Estimated by a model fitted to DFT

Q: What does ML-estimated HSE06 give for the F-on-O substitution immediately neighbouring a single La atom replacing Al in theta-Al2O3?
A: The pair binding energy (F_O(+1) + La_Al(0) → F_O–La_Al(+1)) is 0.55 eV.

Task: estimate the surrogate HSE06 result for the As_Hf-Nb_Hf complex in monoclinic HfO2.
Answer: binding energy of the -4 complex -0.27 eV

Q: What does ML-predicted HSE06 give for one Li atom in an interstitial position next to the Cr_i defect in wurtzite GaN?
A: The binding energy for Cr_i(+1) + Li_i(+1) → Cr_i–Li_i(+2) is -0.19 eV.

Q: What does ML-HSE06 give for Ca on the Zn sublattice with one Ti atom in place of a host Ga atom as its nearest neighbour in crystalline InGaZnO4, with Ga and Zn ordered in rows?
A: The energy lowering upon pairing, Ca_Zn(0) + Ti_Ga(+1) → Ca_Zn–Ti_Ga(+1) is 0.1 eV.